Estimates for ideal, clean interfaces

When cubic Co<sub>2</sub>MnSi (111) with a hexagonal Zr<sub>5</sub>Si<sub>3</sub> (0001) overlayer is calculated with ML-predicted r2SCAN+rVV10, the work of separation is 4.11 J m-2.

When rhombohedral Ba<sub>2</sub>NF (10-14) with a cubic SrHg (100) overlayer is calculated with ML-predicted r2SCAN+rVV10 (remark: this method failed a lab check: work of separation), the work of separation is 0.98 J m-2.